Crystal; Method; Remark; Result
amorphous silicon magnesium yttrium oxide (Mg/(Si+Mg+Y) = 0.1, Y/(Si+Mg+Y) = 0.09); ML-HSE; a learned potential made the glass; predicted gap with tail states 5.86 eV
amorphous As43Ga8Se49; ML-r2SCAN+D3; a learned potential made the glass; predicted gap without tail states 1.56 eV
amorphous silicon tantalum aluminum oxide (Ta/(Si+Ta+Al) = 0.22, Al/(Si+Ta+Al) = 0.17); ML-HSE; a learned potential made the glass; predicted gap with tail states 4.99 eV
amorphous Si56Mg25Ti19 oxynitride with 31% N; ML-HSE; a learned potential made the glass; predicted gap with tail states 3.24 eV